Surrogate-model predictions

| compound | method | remark | work of separation W_sep [J/m^2] |
|---|---|---|---|
| C2/m As2Te3(001) grown on R-3m RbLuSe2(0001) | ML-r2SCAN+rVV10 | - | 0.38 |
| Pa-3 CuS2(100) grown on C2/m Al2O3(100) | ML-r2SCAN+rVV10 | this method failed a lab check: work of separation | 0.39 |
| P63/mmc SrCuAs(10-10) on F-43m GaSb(100) | ML-r2SCAN+rVV10 | - | 1.24 |
| I-4 ZnIn2Se4(100) on P4mm BaTiO3(100) | ML-r2SCAN+rVV10 | - | 0.32 |
| Pnma Ni2Ge(101) grown on Im-3m Ta(110) | ML-r2SCAN+rVV10 | - | 4.5 |
| P4/mbm Mo3B2(201) grown on F-43m NiMnSb(110) | ML-r2SCAN+rVV10 | - | 3.41 |
| P-62m TaN(10-10) grown on Pm-3m YbHg(110) | ML-r2SCAN+rVV10 | - | 3.51 |
| P21/m ZrSe3(001) on R-3c LaAlO3(10-14) | ML-r2SCAN+rVV10 | - | 0.43 |
| Fm-3m GdSb(100) on Pmn21 Cu2ZnSiS4(010) | ML-r2SCAN+rVV10 | this method failed a lab check: work of separation | 0.86 |
| Pm-3m Ni3Si(110) on R-3c InF3(01-12) | ML-r2SCAN+rVV10 | this method failed a lab check: work of separation | 1.42 |
| Pmc21 AlGaN2(010) [wurtzite (10-10)] grown on Pnma SrCaSi(001) | ML-r2SCAN+rVV10 | - | 1.55 |
| Pa-3 PdSb2(110) grown on Fd-3m Si(110) | ML-r2SCAN+rVV10 | this method failed a lab check: work of separation | 2.29 |